Estimated by a model fitted to DFT

Cu (111) on a RbBr (100) substrate
functional: ML-estimated r2SCAN+rVV10
remark: this method failed a lab check: work of separation
work of separation W<sub>sep</sub>: 0.35 J/m²

Fd-3m YRh2(110) on P63/mmc Ta3AlC2(0001)
functional: ML-estimated r2SCAN+rVV10
work of separation W<sub>sep</sub>: 4.76 J/m²

ZrSi (001) on a SrCaSn (100) substrate
functional: ML-estimated r2SCAN+rVV10
remark: this method failed a lab check: work of separation
work of separation W<sub>sep</sub>: 1.09 J/m²

NbSe<sub>2</sub> (0001) on a CaGeN<sub>2</sub> (110) substrate
functional: ML-estimated r2SCAN+rVV10
remark: this method failed a lab check: work of separation
work of separation W<sub>sep</sub>: 0.52 J/m²

CuFeO<sub>2</sub> (01-12) on a MnO<sub>2</sub> (110) substrate
functional: ML-estimated r2SCAN+rVV10
work of separation W<sub>sep</sub>: 1.66 J/m²

Ba<sub>3</sub>P<sub>4</sub> (010) on a CuGaS<sub>2</sub> (101) substrate
functional: ML-estimated r2SCAN+rVV10
work of separation W<sub>sep</sub>: 0.94 J/m²

C2/m CoGe(100) on Pm-3m YZn(110)
functional: ML-estimated r2SCAN+rVV10
work of separation W<sub>sep</sub>: 3.58 J/m²

LuS (100) on a PtO<sub>2</sub> (010) substrate
functional: ML-estimated r2SCAN+rVV10
remark: this method failed a lab check: work of separation
work of separation W<sub>sep</sub>: 5.03 J/m²

CaCO<sub>3</sub> (10-14) on a Sr<sub>2</sub>Si (001) substrate
functional: ML-estimated r2SCAN+rVV10
work of separation W<sub>sep</sub>: 0.81 J/m²

MgI<sub>2</sub> (0001) on a rhombohedral Ga<sub>2</sub>O<sub>3</sub> (0001) substrate
functional: ML-estimated r2SCAN+rVV10
work of separation W<sub>sep</sub>: 0.3 J/m²

P-3m1 SrZn2P2(0001) on C2/c ZnSiO3(100)
functional: ML-estimated r2SCAN+rVV10
work of separation W<sub>sep</sub>: 1.25 J/m²

I41md TaAs(103) on Pnma NiSi(001)
functional: ML-estimated r2SCAN+rVV10
work of separation W<sub>sep</sub>: 2.56 J/m²